Learned estimates of DFT results for known or invented materials (not calculations).

[ML-HSE06 with spin–orbit coupling] ZnCdSe (56.25% Zn)/SiGe (46.875% Ge) interface grown on GaAs(110) (remark: this method failed a lab check): ΔEc (Si0.53125Ge0.46875 relative to Zn0.5625Cd0.4375Se) = 0.14 eV
[ML-r²SCAN+rVV10 with HSE06 band edges] α-cristobalite-type SiO2(101) covered by CuZn(110): Ec − EF at the interface = 3.99 eV
[ML-r2SCAN] amorphous Zr0.43Hf0.27Y0.22Sc0.08O1.85 (remark: a learned potential made the glass): zero-frequency dielectric constant = 21.5
[ML-r2SCAN] ordered Hf0.8Ti0.2N [C2/m]: bulk resistivity at room temperature = 26.0 μΩ·cm
[ML-r²SCAN+rVV10] C12H11N3O7 [P-1]: electron effective mass = 8.2 m0
[ML-r2SCAN] AlF4Rb [P4/mmm]: formation energy per atom = -3.65 eV per atom
[ML-r2SCAN] O12SiTi3Zr2 [Cmcm], temperature: 300: κL (avg., isotopically pure, 300 K, r2SCAN-BTE) = 4.4 W m⁻¹ K⁻¹
[ML-r2SCAN] Ga2GeMgN4 [Cmc2_1] (remark: without LO-TO splitting): highest optical phonon frequency at Γ = 741 1/cm
[ML-r²SCAN+rVV10] monolayer ZrS3 on Sn(101): unrelaxed W_sep = 0.34 J m⁻²
[ML-r2SCAN] Ca2Mn3P7Ru9 [P-6]: shear modulus G = 93 GPa
[ML-r2SCAN] amorphous Zn0.58Ta0.42O1.63 (remark: a learned potential made the glass): zero-frequency dielectric constant = 16.6
[ML-r2SCAN] GaP(001) covered by Yb3Ge5: interface energy = 0.13 J m⁻²
[ML-r2SCAN] face-centered cubic Nb, dilute S dopant: enthalpy of solution from the pure element = -0.86 eV
[ML-r²SCAN+rVV10] AgCsS4 [P2_12_12_1]: formation energy per atom = -0.48 eV per atom
[ML-r²SCAN+rVV10] hexagonal Sr3GaN3(0001) on top of monoclinic InGa3N4(010) [wurtzite (11-20)] (remark: this method failed a lab check): work of separation (WoS) = 1.68 J m⁻²
[ML-r2SCAN] Sr3CaGa8O16 [P-4m2], (110) surface: ionization energy = 5.49 eV
[ML-r²SCAN+rVV10 with HSE06 band edges] cubic AlP(110) covered by bcc Mo(110) (remark: this method failed a lab check): Ec − EF at the interface = 0.46 eV
[an ML model of a learned potential] amorphous Ga17Ge26S57: ρ = 3.35 g/cm3
[ML-r²SCAN+rVV10 with HSE06 band edges] YTaO4(010) covered by Ir(111): Ec − EF at the interface = 1.60 eV
[ML-r2SCAN] Ba7Ga32SnO56 [C2]: electron effective mass = 0.68 m0
[ML-r²SCAN+rVV10] Ag4Ca3I10 [P-1]: estimated VBM–CBM gap = 3.07 eV
[ML-r²SCAN+rVV10 with HSE06 band edges] layered antiperovskite Na4OI2(001) covered by hexagonal MnAs(10-10) (remark: this method failed a lab check): Ec − EF at the interface = 2.75 eV
[ML-r²SCAN with HSE06 band edges] ZnTaO3F [P-1], O on F's site (remark: further charges may be stable): (0/-1) charge transition level above the VBM = 1.68 eV
[ML-HSE06 with spin–orbit coupling] Al0.75Ga0.25P/Al0.375Ga0.625P on Al0.625Ga0.375P(110) (remark: this method failed a lab check): ΔEv (Al0.75Ga0.25P relative to Al0.375Ga0.625P) = -0.23 eV
[ML-r²SCAN+rVV10] Cd4F4H6IrMgO8 [Pm]: estimated VBM–CBM gap = 0.54 eV
[ML-r²SCAN+rVV10] CsAuRh [R3m]: effective mass of holes = 1.16 m0
[ML-r2SCAN] Ca2OsGa2 [P4/mbm]: formation energy per atom = -0.27 eV per atom
[ML-r²SCAN+rVV10] cubic PrN(100) on top of cubic La2Hf2O7(110) (remark: this method failed a lab check): work of separation (WoS) = 0.95 J m⁻²
[ML-r2SCAN] F18Pb3Y4 [P-42_1c] (remark: without LO-TO splitting): highest optical phonon frequency at Γ = 477 1/cm
[ML-r2SCAN] SrTe5Th2 [P2_1/c]: effective mass of holes = 0.62 m0
[ML-r²SCAN+rVV10 and HSE06] PC10Sb2H8F3 [I222]: static dielectric constant κ = 5.39
[ML-r2SCAN] Zr3AgTe16Rh4 [R-3m]: average linear thermal expansivity at room temperature = 12.1 ppm/K